Estimates, from a fitted model

Columns: ML-estimated shear modulus [GPa]; ML-estimated bulk modulus [GPa]
Mn3Si0.09Ge0.91C2, 100 170
AlBV, 140 180
Cd0.1Zn0.9, 37 65
Hf6Ta2Sn3, 55 130
Al5Si3N, 57 100
Y2Mn3Ag9P7, 39 90
CrCoCu, 80 160
Al0.768Ga0.032Co6.32W0.88, 100 210
Si3PbO8 [Pbcn], 110 210
Ni3O, 65 180
K0.17Na0.99In1.18Sb0.66O4 [Pnma], 58 120
Bi6S, 13 38
La2SrAl2O7, 100 160
Ce0.91Dy0.09O1.9, 80 200
Te0.74Se0.26, 15 20
Ti3Si0.8Ge0.2C2, 140 180
Sr3In2As4, 27 46
AgZn2, 32 90
EuIn4Fe, 33 63
Ti2ZrS, 70 130
Ba2SiPbO6, 49 100
Mn0.45GaCo2.55, 72 170
Rh3.04Cd0.792I0.088Ta0.08, 75 190
MnAlH5, 33 47